Surrogate-model predictions

zincblende cadmium(II) telluride, vacancy-mediated Hf diffusion on the Cd sublattice, q = 0 by ML-estimated HSE06 -> migration barrier 1.66 eV